Machine-learning estimates, not calculations

hexagonal Ta3AlC2(0001)/trigonal ZrTe2(0001) / estimated r2SCAN+rVV10 / interface separation energy: 1.69 J m-2
orthorhombic Ti2Se(110)/monoclinic ZnV2O6(001) / estimated r2SCAN+rVV10 (remark: this method failed a lab check: work of separation) / interface separation energy: 3.06 J m-2
Fm-3m Co2MnGa(110) on P6/mmm ZrB2(0001) / estimated r2SCAN+rVV10 / interface separation energy: 4.81 J m-2
cubic La(100)/cubic MgAg(110) / estimated r2SCAN+rVV10 / interface separation energy: 1.76 J m-2
Im-3m Nb(110) on I4/mcm Ta5Ge3(110) / estimated r2SCAN+rVV10 / interface separation energy: 4.39 J m-2
Al(111)/TiO2(001) (anatase structure) interface / estimated r2SCAN+rVV10 (remark: this method failed a lab check: a work of adhesion's change between two substrates) / work of interfacial separation per unit area: 1.07 J m-2
cubic MgAg(110)/monoclinic Te2O5(100) / estimated r2SCAN+rVV10 (remark: this method failed a lab check: work of separation) / interface separation energy: 3.05 J m-2
cubic Y2Ti2O7(100)/rhombohedral AgScO2(01-12) / estimated r2SCAN+rVV10 / interface separation energy: 0.93 J m-2
tetragonal CuAl2(110)/tetragonal ZrSiS(001) / estimated r2SCAN+rVV10 / interface separation energy: 0.79 J m-2
tetragonal Ir3Si(001)/tetragonal Ca4As2O(001) / estimated r2SCAN+rVV10 (remark: this method failed a lab check: work of separation) / interface separation energy: 2.06 J m-2
tetragonal Mo2N(001)/tetragonal V3B2(201) / estimated r2SCAN+rVV10 / interface separation energy: 4.32 J m-2
hexagonal Dy(0001)/TiO2(110) [P4_2/mnm] / estimated r2SCAN+rVV10 (remark: this method failed a lab check: work of separation) / interface separation energy: 3.12 J m-2
hexagonal LaZn5(11-21)/hexagonal YCu5(10-10) / estimated r2SCAN+rVV10 / interface separation energy: 2.43 J m-2
tetragonal BaNb4O6(001)/tetragonal Pt2Si(112) / estimated r2SCAN+rVV10 / interface separation energy: 1.52 J m-2
cubic TmTl(110)/cubic Fe4N(111) / estimated r2SCAN+rVV10 / interface separation energy: 3.02 J m-2
cubic CoAl(110)/cubic HoAuSn(110) / estimated r2SCAN+rVV10 (remark: this method failed a lab check: work of separation) / interface separation energy: 2.73 J m-2
trigonal PtSe2(0001)/cubic ZnSe(110) / estimated r2SCAN+rVV10 (remark: this method failed a lab check: work of separation) / interface separation energy: 0.27 J m-2
Fm-3m NbN(100) on Fm-3m Co(100) / estimated r2SCAN+rVV10 / interface separation energy: 2.54 J m-2
cubic Pt(100)/orthorhombic YGe(111) / estimated r2SCAN+rVV10 / interface separation energy: 4.15 J m-2
cubic Pt(100)/triclinic Nb2Se9(010) / estimated r2SCAN+rVV10 (remark: this method failed a lab check: work of separation) / interface separation energy: 2.28 J m-2
Pm-3m Ti3InN(110) on Ia-3 La2O3(110) / estimated r2SCAN+rVV10 (remark: this method failed a lab check: work of separation) / interface separation energy: 2.63 J m-2
Fm-3m ThSe(100) on Fm-3m Al(100) / estimated r2SCAN+rVV10 / interface separation energy: 1.43 J m-2
P-3m1 Nd2O3(01-11) on P42/nmc ZrO2(100) / estimated r2SCAN+rVV10 / interface separation energy: 1.74 J m-2
Ca(111)/KBr(001) (rock salt structure) interface / estimated r2SCAN+rVV10 (remark: this method failed a lab check: a work of adhesion's change between two substrates) / work of interfacial separation per unit area: 0.22 J m-2
Cmmm Ta5B6(010) on P63/mmc Zn(0001) / estimated r2SCAN+rVV10 / interface separation energy: 2.65 J m-2
cubic Li(100)/orthorhombic ZrPtGe(001) / estimated r2SCAN+rVV10 / interface separation energy: 2.39 J m-2
tetragonal Mo3B2(201)/monoclinic BaBiO3(010) / estimated r2SCAN+rVV10 (remark: this method failed a lab check: work of separation) / interface separation energy: 3.14 J m-2
rhombohedral PtCoO2(0001)/tetragonal Na2HgO2(001) / estimated r2SCAN+rVV10 (remark: this method failed a lab check: work of separation) / interface separation energy: 1.18 J m-2
rhombohedral CaSnO3(0001)/InSe(0001) [P6_3/mmc] / estimated r2SCAN+rVV10 / interface separation energy: 0.38 J m-2
TaN(10-11) [P-6m2]/tetragonal AgAuF4(101) / estimated r2SCAN+rVV10 (remark: this method failed a lab check: work of separation) / interface separation energy: 4.67 J m-2
Fddd TiSi2(111) on P21/c Ba2TiO4(001) / estimated r2SCAN+rVV10 (remark: this method failed a lab check: work of separation) / interface separation energy: 1.04 J m-2
cubic Ca(110)/tetragonal MoO2(100) / estimated r2SCAN+rVV10 / interface separation energy: 2.83 J m-2